Estimated by a model fitted to DFT

compound, theory, remark, work of separation [J/m^2]
R-3 Mo3Te4(10-11) on P6/mmm SrAg5(0001), ML-r2SCAN+rVV10, -, 1.33
I41/amd YSi2(001) on P-3m1 SiTe2(0001), ML-r2SCAN+rVV10, -, 0.59
C2/m NbSb2(20-1) on Pnma Ni2Si(001), ML-r2SCAN+rVV10, -, 2.36
P4/mbm Nb3Si2(100) on Pm-3m ScPt3(111), ML-r2SCAN+rVV10, -, 4.02
P4/nmm ZrS(001) on I-42m Cu2CdGeSe4(001), ML-r2SCAN+rVV10, this method failed a lab check: work of separation, 0.44
C2/m TaSb2(20-1) on Im-3m Nb(110), ML-r2SCAN+rVV10, -, 2.8
Pm-3m PrMg(111) on R-3 La4Ti3O12(01-12), ML-r2SCAN+rVV10, this method failed a lab check: work of separation, 2.18
P4/mbm Mo3B2(100) on Pm-3m Fe4N(100), ML-r2SCAN+rVV10, -, 5.9
Pbam Ru5Si3(010) on P63/mmc Zr(10-10), ML-r2SCAN+rVV10, -, 4.74
TiN(001) coating on YVO4(100) (zircon structure), ML-r2SCAN+rVV10, this method failed a lab check: a work of adhesion's change between two substrates, 1.16
Pm-3m YPd3(110) on I-42d CuInS2(103), ML-r2SCAN+rVV10, this method failed a lab check: work of separation, 2.23
Im-3m Li(110) on P-4m2 InGaAs2(112) [zincblende (110)], ML-r2SCAN+rVV10, this method failed a lab check: work of separation, 1.73
R-3m RbLuO2(10-14) on Cc Cu2GeS3(010), ML-r2SCAN+rVV10, -, 0.83
Fd-3m PrPt2(110) on Ia-3 Ho2O3(110), ML-r2SCAN+rVV10, this method failed a lab check: work of separation, 1.95
I4/mmm Pa(110) on Fd-3m LaPt2(111), ML-r2SCAN+rVV10, -, 3.41
Fm-3m Pt(110) on P42/mnm Bi2MgO6(110), ML-r2SCAN+rVV10, this method failed a lab check: work of separation, 2.5